| crystal | functional | remark | average coordination number |
|---|---|---|---|
| amorphous Ge37Sb24In8Se31 | ML-r2SCAN+rVV10 | a learned potential made the glass | 3.3 |
| glassy Ge–As–Se–S (27 at.% Ge, 27 at.% As, 14 at.% Se and 32 at.% S) | ML-r2SCAN+rVV10 | a learned potential made the glass | 2.8 |
| glassy Sb–Te (27 at.% Sb and 73 at.% Te) | ML-r2SCAN+rVV10 | a learned potential made the glass | 2.6 |
| glassy Al–Te–S (15 at.% Al, 48 at.% Te and 37 at.% S) | ML-r2SCAN+rVV10 | a learned potential made the glass | 2.7 |
| glassy Si0.462N0.538:H (7 at.% H, mass density 2.860 g cm⁻³) | ML-r2SCAN+rVV10 | a learned potential made the glass; the potential biases the coordination | 3.5 |
| glassy Ge0.218C0.673N0.109:H (45 at.% H, mass density 2.795 g cm⁻³) | ML-r2SCAN+rVV10 | a learned potential made the glass; the potential biases the coordination | 3.9 |
| amorphous Al48Se52 | ML-r2SCAN+rVV10 | a learned potential made the glass | 3.8 |
| amorphous Ge7S31Te62 | ML-r2SCAN+rVV10 | a learned potential made the glass | 2.3 |
| glassy W–Sb–Se (19 at.% W, 18 at.% Sb and 63 at.% Se) | ML-r2SCAN+rVV10 | a learned potential made the glass | 3.6 |
| a-Zn–P (71 at.% Zn and 29 at.% P, mass density 2.397 g cm⁻³) | ML-r2SCAN+rVV10 | a learned potential made the glass; the potential biases the coordination | 4.7 |
| glassy Ge–Te–Se (39 at.% Ge, 46 at.% Te and 15 at.% Se) | ML-r2SCAN+rVV10 | a learned potential made the glass | 2.8 |
| glassy SiCN (atomic ratio Si:C:N = 65:10:25, mass density 2.551 g cm⁻³) | ML-r2SCAN+rVV10 | a learned potential made the glass; the potential biases the coordination | 3.7 |
| glassy Bi–Si–Te (14 at.% Bi, 18 at.% Si and 68 at.% Te) | ML-r2SCAN+rVV10 | a learned potential made the glass | 2.8 |
| glassy Al–Mo–C–H (31 at.% Al, 16 at.% Mo, 19 at.% C and 34 at.% H, mass density 2.728 g cm⁻³) | ML-r2SCAN+rVV10 | a learned potential made the glass; the potential biases the coordination | 5.1 |
| amorphous In42Te45Se13 | ML-r2SCAN+rVV10 | a learned potential made the glass | 3.4 |
| glassy Ge–Se–S (40 at.% Ge, 13 at.% Se and 47 at.% S) | ML-r2SCAN+rVV10 | a learned potential made the glass | 2.8 |